The (210) surface of Rh15Al3Sn2 [P42/m] was studied in ML-r2SCAN, where its γ_surf equals 2.1 J m-2. AgSn on top of a-HfO₂, with 2 O/nm² at the interface was studied in ML-r2SCAN (remark: a learned potential made the glass), where its unrelaxed Wad equals 1.6 J m-2. Within ML-r2SCAN+rVV10, AsNa₂Rb [Pmmn] is found to have a me* of 0.13 m_0. Within ML-HSE06, the (010) surface of CoTa2O6 [Pbcn] (from the bulk band edges) is found to have an E_vac − E_VBM of 8.0 eV.